Estimated by a model fitted to DFT

formula, symmetry, system, method, result
tetragonal SrTiO₃, -, As substitutional on Sr next to a Hf substitutional on Ti (As_Sr–Hf_Ti), ML-estimated HSE, binding energy Eb for As_Sr[+] + Hf_Ti[0] -> (As_Sr–Hf_Ti)[+] (> 0 is attractive) 0.08 eV
4H-SiC, -, Cl interstitial next to the N interstitial (Clᵢ–Nᵢ), estimated HSE, binding energy Eb for Clᵢ[+] + Nᵢ[+] -> (Clᵢ–Nᵢ)[2+] (> 0 is attractive) 0.96 eV
rutile TiO₂, -, S substitutional on O next to a Si substitutional on Ti (S_O–Si_Ti), ML-HSE, binding energy Eb for S_O[6+] + Si_Ti[0] -> (S_O–Si_Ti)[6+] (> 0 is attractive) 0.99 eV
hexagonal GaN, -, S substitutional on N next to a missing N atom (S_N–v_N), surrogate HSE, binding energy Eb for S_N[+] + v_N[+] -> (S_N–v_N)[2+] (> 0 is attractive) -0.25 eV
HfZrO4, Pc, "Re on Hf's site next to Si on Hf's site, an ordered alloy", surrogate HSE, binding energy Eb for Re_Hf[3+] + Si_Hf[+] -> (Re_Hf–Si_Hf)[4+] (> 0 is attractive) 0.19 eV
monoclinic HfO₂, -, Ca substitutional on Hf next to the N interstitial (Ca_Hf–Nᵢ), ML-estimated HSE, binding energy Eb for Ca_Hf[0] + Nᵢ[3+] -> (Ca_Hf–Nᵢ)[3+] (> 0 is attractive) 1.04 eV
low quartz (SiO₂), -, Cu interstitial next to the H interstitial (Cuᵢ–Hᵢ), ML-predicted HSE, binding energy Eb for Cuᵢ[−] + Hᵢ[−] -> (Cuᵢ–Hᵢ)[2−] (> 0 is attractive) -0.35 eV
c-Si, -, N substitutional next to the vanadium interstitial, ML-predicted HSE, binding energy Eb for Fermi level in the middle of the gap (> 0 is attractive) 1.91 eV
diamond-cubic Ge, Fd3̄m, Zn substitutional next to the H interstitial (Zn_Ge–Hᵢ), estimated HSE, binding energy Eb for Fermi level at the conduction band minimum (> 0 is attractive) 0.5 eV
wurtzite ZnO, P6₃mc, missing Zn atom next to the Mn interstitial (v_Zn–Mnᵢ), estimated HSE, binding energy Eb for Fermi level in the middle of the gap (> 0 is attractive) 4.4 eV
bixbyite In₂O₃, -, K substitutional on In next to the O self-interstitial (K_In–Oᵢ), ML-HSE, binding energy Eb for neutral pair from neutral constituents (> 0 is attractive) 2.23 eV
InGaZnO₄, P2/m, "Mn substitutional on Zn next to the F interstitial (Mn_Zn–Fᵢ), an ordered alloy", surrogate HSE, binding energy Eb for Fermi level at the valence band maximum (> 0 is attractive) 0.1 eV
ZnTe, F4̄3m, Fe substitutional on Zn next to a W substitutional on Zn (Fe_Zn–W_Zn), estimated HSE, binding energy Eb for neutral pair from neutral constituents (> 0 is attractive) 0.19 eV
zinc-blende GaSb, F4̄3m, S substitutional on Sb next to a Te substitutional on Sb (S_Sb–Te_Sb), ML-HSE, binding energy Eb for S_Sb[−] + Te_Sb[+] -> (S_Sb–Te_Sb)[0] (> 0 is attractive) 0.44 eV
beta-Si₃N₄, -, C interstitial next to the Na interstitial (Cᵢ–Naᵢ), ML-predicted HSE, binding energy Eb for Cᵢ[0] + Naᵢ[+] -> (Cᵢ–Naᵢ)[+] (> 0 is attractive) 0.65 eV
θ-Al₂O₃, C2/m, F substitutional on O next to a P substitutional on Al (F_O–P_Al), ML-HSE, binding energy Eb for F_O[+] + P_Al[0] -> (F_O–P_Al)[+] (> 0 is attractive) 0.94 eV
monoclinic Ga₂O₃, -, Na substitutional on Ga next to the Cr interstitial (Na_Ga–Crᵢ), estimated HSE, binding energy Eb for Na_Ga[2−] + Crᵢ[2+] -> (Na_Ga–Crᵢ)[0] (> 0 is attractive) 2.3 eV
rock-salt MgO, -, P substitutional on O next to a Sc substitutional on Mg (P_O–Sc_Mg), estimated HSE, binding energy Eb for Fermi level at the conduction band minimum (> 0 is attractive) 0.59 eV
zinc-blende GaP, F4̄3m, C substitutional on P next to a F substitutional on P (C_P–F_P), surrogate HSE, binding energy Eb for C_P[−] + F_P[2−] -> (C_P–F_P)[3−] (> 0 is attractive) -0.3 eV
h-BN, -, Ba substitutional on B next to the Ni interstitial (Ba_B–Niᵢ), ML-HSE, binding energy Eb for Ba_B[−] + Niᵢ[0] -> (Ba_B–Niᵢ)[−] (> 0 is attractive) 1.22 eV
Cu₂O, Pn3̄m, N substitutional on O next to a Re substitutional on Cu (N_O–Re_Cu), estimated HSE, binding energy Eb for N_O[−] + Re_Cu[+] -> (N_O–Re_Cu)[0] (> 0 is attractive) 1.05 eV
cubic Sc2O3, Ia-3, La on Sc's site next to interstitial Ni, ML-predicted HSE, binding energy Eb for neutral pair from neutral constituents (> 0 is attractive) 0.29 eV
zinc-blende GaAs, F4̄3m, O substitutional on As next to a Sr substitutional on Ga (O_As–Sr_Ga), ML-estimated HSE, binding energy Eb for O_As[+] + Sr_Ga[−] -> (O_As–Sr_Ga)[0] (> 0 is attractive) 1.73 eV
w-AlN, -, Mg substitutional on Al next to the Li interstitial (Mg_Al–Liᵢ), ML-predicted HSE, binding energy Eb for Fermi level at the valence band maximum (> 0 is attractive) 0.3 eV
alpha-quartz GeO₂, -, As substitutional on O next to the Li interstitial (As_O–Liᵢ), ML-HSE, binding energy Eb for As_O[3+] + Liᵢ[+] -> (As_O–Liᵢ)[4+] (> 0 is attractive) -1.04 eV
2H-WSe2, P63/mmc, Br on Se's site next to Ta on W's site, ML-HSE, binding energy Eb for Br_Se[+] + Ta_W[−] -> (Br_Se–Ta_W)[0] (> 0 is attractive) 0.58 eV
hafnon (HfSiO₄), -, missing Si atom next to the vanadium interstitial, ML-estimated HSE, binding energy Eb for v_Si[−] + vanadiumᵢ[3+] -> (v_Si–vanadiumᵢ)[2+] (> 0 is attractive) 4.78 eV
zircon-type ZrSiO₄, -, As substitutional on Si next to a Hf substitutional on Zr (As_Si–Hf_Zr), ML-predicted HSE, binding energy Eb for Fermi level in the middle of the gap (> 0 is attractive) 0.07 eV
cubic InP, F4̄3m, Ga substitutional on P next to a N substitutional on P (Ga_P–N_P), estimated HSE, binding energy Eb for Fermi level in the middle of the gap (> 0 is attractive) 0.38 eV
CuAu-I ordered InGaAs₂, P4̄m2, "W substitutional on In next to a Zn substitutional on In (W_In–Zn_In), an ordered alloy", estimated HSE, binding energy Eb for Fermi level at the valence band maximum (> 0 is attractive) 0.67 eV
rutile SnO₂, P4₂/mnm, Hf substitutional on Sn next to a missing Sn atom (Hf_Sn–v_Sn), ML-estimated HSE, binding energy Eb for Hf_Sn[0] + v_Sn[3−] -> (Hf_Sn–v_Sn)[3−] (> 0 is attractive) 1.03 eV
2H-MoS2, P63/mmc, As on Mo's site next to interstitial Mn, ML-estimated HSE, binding energy Eb for Fermi level at the valence band maximum (> 0 is attractive) 1.01 eV